Estimates, from a fitted model

# ML-estimated rigidity modulus [GPa]; ML-estimated atomic volume [Å³]; ML-estimated melting point [K]; ML-estimated coefficient of thermal conductivity [W/(m K)]; ML-estimated Young's modulus [GPa]
CeGeP2 is 42.4 22.0 1500 3.31 109
Zn0.74Fe0.18Mg0.08Ga0.1Al1.9O4 [Fd-3m] is 102 9.55 2000 7.3 264
Mg3Sb1.4925Bi0.3483Al0.1492Te0.01 is 15.7 25.9 1200 1.23 40.8
HgMgSi₂Se₆ is 17.4 24.7 1000 0.76 45.4
Sr₀.₉₂Ni₄Sb₂Sn₁₀ is 39.6 22.2 990 16.9 104
FeAlCu2 is 54 12.45 1200 41.0 145
Mo₄AlO₃ is 77 12.49 1700 9.9 200
FeSc₄S₂ is 43.6 18.59 1600 2.93 114
Rh₀.₉₈Ni₀.₀₂ is 145 13.76 2100 131 360
CaB₂ is 92 12.72 2200 53 210
Be4Al2Fe2B3 is 130 8.76 1600 21.6 307
Nb4Ni4Ge7 is 88 14.64 1600 8.6 233
Sb₃.₇₅As₀.₂₅ is 22.8 29.8 780 10.4 60
Ti₃GdCLi is 49.6 17.10 1500 7.4 121
BeGeP₂ is 67 17.40 1600 56 159
TiTe₂W₂S₄ is 25.6 21.1 1400 4.09 65
Ti₃AlCN₀.₂P₀.₈ is 118 13.42 2300 17.7 283
Zn₅SrSb₄ is 16.8 25.2 1100 1.58 42.8
RuSrF₆ is 24.3 13.12 930 1.42 63
MnH2 is 45.2 7.64 1000 13.4 112
Ga₂BeO₄ is 107 9.24 1900 13.2 279
Ti3Si0.4Ge0.6C2 is 133 12.15 2500 32.0 317
Si₀.₅Ge₀.₅C₁.₀₁₇B₀.₀₁₅ is 165 11.25 2100 97 379
ErLi₃S₃F₁₂ is 12.4 14.15 570 1.03 30.4